Surrogate-model predictions for real and hypothetical materials.

Calculations on amorphous Si49W28Al23 oxide with ML-r²SCAN with HSE06's shift (remark: a learned potential made the glass; this method failed a lab check) yield a predicted optical band gap (Tauc) of 4.5 eV. Calculations on NiSn2Pd6Rh3 (P4/mmm) with ML-r2SCAN yield a plasma energy of 3.6 eV. Calculations on V_As (q = 0) in LaTi2As2 (#71) (As-rich) with ML-r2SCAN yield a ΔE_f of 4.4 eV. Calculations on Fm-3m TaN(100) on P21/m Bi2In4S9(001) with ML-r²SCAN+rVV10 (remark: this method failed a lab check) yield an interfacial work of separation of 1.4 J/m2. With ML-r²SCAN+rVV10, we obtain for Li2CaMg2Si2 (#166) a formation energy from the elements of -0.4 eV atom⁻¹. With ML-r²SCAN with HSE06 band edges, we obtain for Ru on Mg's site in MgBe2Si3Se2S6 (Pmn21) (remark: further charges may be stable) a charge-state transition level (0/-) referenced to the VBM of 2.2 eV. Calculations on In0.75Ga0.25As0.75Sb0.25/AlAs0.0625Sb0.9375 on GaSb(001) with ML-HSE06 + SOC (remark: this method failed a lab check) yield a CBO (AlAs0.0625Sb0.9375 − In0.75Ga0.25As0.75Sb0.25) of 1.3 eV. Calculations on WTa4O12 (#139) with ML-r²SCAN+U yield an average electron effective mass of 0.7 m0.